Rough figures, taken from calculations and perturbed at random

Calculations on the 1NN complex of the Sn-on-Hf substitution with the Mg_Hf substitutional defect in monoclinic HfO2 with approximate HSE06 (remark: the host may rearrange around Mg_Hf–Sn_Hf(+2); the host may rearrange around Mg_Hf(+2)) yield a complex binding energy with E_F at the host's own trapped hole's level of 0.33 eV.